## amorphous 29.5B2O3·30.2GeO2·14.4Na2O·25.9SiO2
ML-r2SCAN+rVV10 results
remark: a learned potential made the glass
volumetric mass density: 2.63 g/cm^3

## amorphous 58.1Al2O3·38.7MgO·3.2Nb2O5
ML-r2SCAN+rVV10 results
remark: a learned potential made the glass
volumetric mass density: 3.19 g/cm^3

## amorphous 69.9MgO·22.7Ta2O5·7.4HfO2
ML-r2SCAN+rVV10 results
remark: a learned potential made the glass
volumetric mass density: 6.20 g/cm^3

## amorphous 69.1MgO·23.5Nb2O5·7.4SnO2
ML-r2SCAN+rVV10 results
remark: a learned potential made the glass
volumetric mass density: 4.33 g/cm^3

## amorphous Sb52S24Se24
ML-r2SCAN+rVV10 results
remark: a learned potential made the glass
volumetric mass density: 5.04 g/cm^3

## amorphous 61.5HfO2·34.4WO3·4.2La2O3
ML-r2SCAN+rVV10 results
remark: a learned potential made the glass
volumetric mass density: 7.62 g/cm^3

## amorphous In59Ga32Al9 oxide
ML-r2SCAN+rVV10 results
remark: a learned potential made the glass
volumetric mass density: 6.11 g/cm^3

## amorphous Al0.52Zr0.34Sc0.14O0.385N0.857
ML-r2SCAN+rVV10 results
remark: a learned potential made the glass
volumetric mass density: 4.19 g/cm^3